Predictions of a model fitted to DFT for possibly hypothetical materials (not simulated directly).

an ML model of a learned potential run on Ga5Si8As2S85 glass finished: volumetric mass density = 2.0 g/cm^3